Estimates, from a fitted model

# ML-estimated bulk modulus B [GPa]; ML-estimated Young's modulus [GPa]
SrCe2O4 (Pnma) = 100, 140
KNaMnGe₄O₁₀ = 69, 75
LaPbO3 = 120, 120
CaNi2PN = 140, 210
MgF = 66, 100
Cu₀.₇Ca₀.₃O = 69, 90
CeGeO₄ = 170, 170
BaPtF₆ = 42, 49
SiMo = 220, 330
Eu₄Mg₂Ge₃ = 44, 72
SnSb₂ = 44, 58
GaGeRh = 140, 160
SrYbZr₄N₇ = 180, 280
CsTcBr₅ = 11, 15
Te₂WO₉ = 100, 210
Ca₃La₄O₉ = 110, 140
Fe₀.₉₅Ga₀.₀₅ (Im3̄m) = 160, 200
Al0.8Co6.32Sc0.0176W0.8624 = 210, 260
Zr₀.₉₂Hf₀.₀₈B₁.₉₇ = 240, 515
MgGe₃Rh = 100, 110
AsCu = 80, 76
CaO₂ = 110, 140
In3Si6Ni3Hg3N14 = 150, 180
SnMoO4 = 200, 230
Hg₈B₅N₁₀F = 90, 67
Ba6MnO8 = 80, 100
Nd₂MnPO₆ = 150, 160
LiCu15 = 130, 130
CdFe₃P (Pm3̄m) = 150, 180
B₀.₆₈C₀.₃₂N₀.₆₇ = 350, 800
SrNd2O4 = 110, 140
NaCo(OH)₃·3H₂O = 34, 42